Estimates from a network trained on simulations for possibly hypothetical materials (not calculations)

Task: estimate the ML-r²SCAN result for a film of crystalline Nb3Ti on amorphous HfO2, interfacial oxygen 2 nm⁻² (remark: a learned potential made the glass).
Answer: unrelaxed interfacial separation energy per unit area 3.22 J/m2

Q: What does ML-r²SCAN give for a film of largely disordered Tl3Zr on amorphous HfSiO4 (remark: a learned potential made the glass)?
A: The unrelaxed interfacial separation energy per unit area is 0.80 J/m2.

Task: estimate the ML-r²SCAN result for La3W on amorphous ZrO2 with 2 O/nm² between them (remark: a learned potential made the glass).
Answer: unrelaxed interfacial separation energy per unit area 3.94 J/m2

Q: What does ML-r²SCAN give for a film of crystalline WZrC2 on amorphous HfO2 (remark: a learned potential made the glass)?
A: The unrelaxed interfacial separation energy per unit area is 1.85 J/m2.

Task: estimate the ML-r²SCAN result for a film of largely disordered Tc3Lu on amorphous HfSiO4 (remark: a learned potential made the glass).
Answer: unrelaxed interfacial separation energy per unit area 2.99 J/m2

Q: What does ML-r²SCAN give for a film of Ru3Sn on amorphous ZrO2 (remark: a learned potential made the glass)?
A: The unrelaxed interfacial separation energy per unit area is 0.80 J/m2.

Q: What does ML-r²SCAN give for a film of NbW on amorphous ZrO2, interfacial oxygen 7 nm⁻² (remark: a learned potential made the glass)?
A: The unrelaxed interfacial separation energy per unit area is 3.18 J/m2.

Q: What does ML-r²SCAN give for a film of Ba3Au on amorphous ZrO2 (remark: a learned potential made the glass)?
A: The unrelaxed interfacial separation energy per unit area is 2.63 J/m2.

Task: estimate the ML-r²SCAN result for crystalline Ta3NbN4 on amorphous Al2O3 with 2 O/nm² between them (remark: a learned potential made the glass).
Answer: unrelaxed interfacial separation energy per unit area 3.00 J/m2

Task: estimate the ML-r²SCAN result for a film of W3Pd on amorphous ZrO2 (remark: a learned potential made the glass).
Answer: unrelaxed interfacial separation energy per unit area 2.43 J/m2

Task: estimate the ML-r²SCAN result for a film of crystalline Hf3W on amorphous ZrO2 (remark: a learned potential made the glass).
Answer: unrelaxed interfacial separation energy per unit area 4.47 J/m2

Task: estimate the ML-r²SCAN result for a film of Hf3Ir on amorphous ZrO2 (remark: a learned potential made the glass).
Answer: unrelaxed interfacial separation energy per unit area 4.26 J/m2

Task: estimate the ML-r²SCAN result for a film of crystalline HfTi on amorphous HfO2 (remark: a learned potential made the glass).
Answer: unrelaxed interfacial separation energy per unit area 4.27 J/m2

Q: What does ML-r²SCAN give for Ti3Sn on amorphous ZrO2 (remark: a learned potential made the glass)?
A: The unrelaxed interfacial separation energy per unit area is 3.07 J/m2.

Q: What does ML-r²SCAN give for Nb3Sc on amorphous Al2O3 with 7 O/nm² between them (remark: a learned potential made the glass)?
A: The unrelaxed interfacial separation energy per unit area is 2.68 J/m2.

Task: estimate the ML-r²SCAN result for a film of crystalline VC on amorphous HfO2 (remark: a learned potential made the glass).
Answer: unrelaxed interfacial separation energy per unit area 1.23 J/m2

Task: estimate the ML-r²SCAN result for a film of crystalline Pb on amorphous HfSiO4 (remark: a learned potential made the glass).
Answer: unrelaxed interfacial separation energy per unit area 0.16 J/m2

Q: What does ML-r²SCAN give for Ir3Zr on amorphous ZrO2 (remark: a learned potential made the glass)?
A: The unrelaxed interfacial separation energy per unit area is 3.15 J/m2.

Q: What does ML-r²SCAN give for a film of largely disordered LuZr on amorphous Al2O3 (remark: a learned potential made the glass)?
A: The unrelaxed interfacial separation energy per unit area is 4.60 J/m2.

Q: What does ML-r²SCAN give for a film of Nb3Si on amorphous SiO2 (remark: a learned potential made the glass)?
A: The unrelaxed interfacial separation energy per unit area is 1.42 J/m2.

Q: What does ML-r²SCAN give for crystalline Ni3RuN4 on amorphous HfSiO4 (remark: a learned potential made the glass)?
A: The unrelaxed interfacial separation energy per unit area is 0.91 J/m2.

Q: What does ML-r²SCAN give for BiPb on amorphous SiO2 (remark: a learned potential made the glass)?
A: The unrelaxed interfacial separation energy per unit area is 0.04 J/m2.

Q: What does ML-r²SCAN give for Hf3Ba on amorphous SiO2 (remark: a learned potential made the glass)?
A: The unrelaxed interfacial separation energy per unit area is 2.39 J/m2.

Q: What does ML-r²SCAN give for a film of crystalline Al3Nb on amorphous Al2O3 (remark: a learned potential made the glass)?
A: The unrelaxed interfacial separation energy per unit area is 1.67 J/m2.